Properties predicted by machine learning for known or invented materials (not calculations).

Q: What does ML-r2SCAN with HSE06 band edges give for Ge(N) in ordered Sc0.25In0.75N [No. 8] (remark: further charges may be stable)?
A: The E(−1/0) - E_VBM is 1.37 eV.

Q: What does ML-HSE06 give for V(Al) in ordered AlAs0.8P0.2 [No. 12] (remark: further charges may be stable)?
A: The E(−1/0) - E_VBM is 0.28 eV.

Q: What does ML-HSE06 give for K(Po) in K3Po3SeTa [No. 160] (remark: further charges may be stable)?
A: The E(−1/0) - E_VBM is 1.56 eV.

Q: What does ML-DD-RSH-CAM give for Cr(Sn) in AsSbSnZn [No. 9] (remark: further charges may be stable)?
A: The E(−1/0) - E_VBM is 0.15 eV.

Task: estimate the ML-DD-RSH-CAM result for V(N) in H2LiN [No. 82] (remark: further charges may be stable).
Answer: E(−1/0) - E_VBM 6.26 eV

Q: What does ML-HSE06 give for Ni(Bi) in Bi4Se7Si [No. 164] (remark: further charges may be stable)?
A: The E(−1/0) - E_VBM is 0.10 eV.

Task: estimate the ML-DD-RSH-CAM result for Sb vacancy in CdGa4Sb4S [R3m] (remark: further charges may be stable).
Answer: E(−1/0) - E_VBM 0.33 eV

Q: What does ML-HSE06 give for N(S) in BaCu2GeS4 [No. 152] (remark: further charges may be stable)?
A: The E(−1/0) - E_VBM is 0.66 eV.

Q: What does ML-r2SCAN with HSE06 band edges give for Cu vacancy in CuAlO2 [P63/mmc] (remark: further charges may be stable)?
A: The E(−1/0) - E_VBM is 0.21 eV.

Q: What does ML-r2SCAN with HSE06 band edges give for Zn(Ga) in ordered Ga0.2Al0.8P [No. 44] (remark: further charges may be stable)?
A: The E(−1/0) - E_VBM is 0.15 eV.

Task: estimate the ML-HSE06 result for Zn(Y) in Ca2O5Y2 [No. 12] (remark: further charges may be stable).
Answer: E(−1/0) - E_VBM 0.91 eV

Q: What does ML-HSE06 give for Zr(Y) in BaO17Si5Y4 [No. 11] (remark: further charges may be stable)?
A: The E(−1/0) - E_VBM is 6.53 eV.

Q: What does ML-DD-RSH-CAM give for Ru on Sb's site in KSb [P21/c] (remark: further charges may be stable)?
A: The E(−1/0) - E_VBM is 1.29 eV.

Task: estimate the ML-r2SCAN with HSE06 band edges result for V(Mg) in Ag2MgS4Si [No. 31] (remark: further charges may be stable).
Answer: E(−1/0) - E_VBM 0.46 eV

Q: What does ML-HSE06 give for Be(B) in BNa2O3Rb [No. 59] (remark: further charges may be stable)?
A: The E(−1/0) - E_VBM is 1.50 eV.

Task: estimate the ML-r2SCAN with HSE06 band edges result for B(Ge) in ordered Ge0.5Si0.5S2 [No. 82] (remark: further charges may be stable).
Answer: E(−1/0) - E_VBM 1.06 eV

Q: What does ML-HSE06 give for Cl(Se) in Na2PtSe2 [No. 36] (remark: further charges may be stable)?
A: The E(−1/0) - E_VBM is 1.41 eV.

Q: What does ML-DD-RSH-CAM give for Mo on Ta's site in Mg4Ta2O9 [P-3c1] (remark: further charges may be stable)?
A: The E(−1/0) - E_VBM is 5.13 eV.

Task: estimate the ML-DD-RSH-CAM result for Y(Hf) in Hf3P4 [No. 227] (remark: further charges may be stable).
Answer: E(−1/0) - E_VBM 0.00 eV

Q: What does ML-HSE06 give for Al(Ti) in Ba3S5Ti [No. 140] (remark: further charges may be stable)?
A: The E(−1/0) - E_VBM is 0.13 eV.

Task: estimate the ML-DD-RSH-CAM result for Mg(Ga) in AsGa [No. 216] (remark: further charges may be stable).
Answer: E(−1/0) - E_VBM 0.01 eV

Q: What does ML-r2SCAN+rVV10 with HSE06 band edges give for V(Se) in AgAlSSe [No. 24] (remark: further charges may be stable)?
A: The E(−1/0) - E_VBM is 2.19 eV.

Q: What does ML-HSE06 give for a vanadium atom occupying a germanium lattice site in chalcopyrite BeGeN2 (remark: further charges may be stable)?
A: The E(−1/0) - E_VBM is 3.08 eV.

Task: estimate the ML-HSE06 result for S(N) in B3Li2NO4 [No. 36] (remark: further charges may be stable).
Answer: E(−1/0) - E_VBM 6.12 eV

Q: What does ML-r2SCAN with HSE06 band edges give for V(H) in H3S4Sb [No. 121] (remark: further charges may be stable)?
A: The E(−1/0) - E_VBM is 1.43 eV.

Task: estimate the ML-HSE06 result for V(Cu) in Cu2GeS4Sn [No. 31] (remark: further charges may be stable).
Answer: E(−1/0) - E_VBM 0.01 eV

Q: What does ML-DD-RSH-CAM give for Ge(Sb) in BeSb2 [No. 15] (remark: further charges may be stable)?
A: The E(−1/0) - E_VBM is 0.00 eV.

Q: What does ML-HSE06 give for Se(Zn) in Mg9O8Se4Zn3 [No. 53] (remark: further charges may be stable)?
A: The E(−1/0) - E_VBM is 1.88 eV.

Q: What does ML-HSE06 give for Fe(Ca) in Ca5N6Si2 [No. 12] (remark: further charges may be stable)?
A: The E(−1/0) - E_VBM is 3.06 eV.

Task: estimate the ML-HSE06 result for Ag(Np) in CaCuMg4NpS5Se2 [No. 1] (remark: further charges may be stable).
Answer: E(−1/0) - E_VBM 0.40 eV

Task: estimate the ML-HSE06 result for C(As) in As2BaZn2 [No. 62] (remark: further charges may be stable).
Answer: E(−1/0) - E_VBM 0.01 eV

Q: What does ML-r2SCAN with HSE06 band edges give for Hf(i) in BaHf3O8Sr [No. 12] (remark: further charges may be stable)?
A: The E(−1/0) - E_VBM is 5.29 eV.